{"compound": "orthorhombic TaW2AgNb4", "space_group": "#25", "method": "ML-r²SCAN", "absorption of a small sphere in water (700 to 1350 nm) [μm²/μm³]": 3.42}
{"compound": "C9H7BrY2O4", "space_group": "P21", "method": "ML-r²SCAN + spin-orbit coupling", "r2SCAN gap with the coupling [eV]": 3.29}
{"compound": "trigonal SrAu2Co2In", "space_group": "#164", "method": "ML-r²SCAN", "interband ε2 (1 eV)": 28.3}
{"compound": "tetragonal MnCr2Ni9", "space_group": "#123", "method": "ML-r²SCAN", "resistivity times mean free path [×10⁻¹⁶ Ω m²]": 10.6}
{"compound": "Sr2YPd6Pt3", "space_group": "Pm-3m", "method": "ML-r²SCAN", "interband ε2 (5 eV)": 7.18}
{"compound": "tetragonal Y2AgPd2", "space_group": "#127", "method": "ML-r²SCAN", "Young's modulus [GPa]": 74}
{"compound": "orthorhombic N12RuIn3", "space_group": "#47", "method": "ML-r²SCAN", "plasmonic quality −ε1/ε2 at 633 nm": 0.07}
{"compound": "monoclinic Ca2AgPd3", "space_group": "#8", "method": "ML-r²SCAN", "width of hyperbolic range [eV]": 0.000}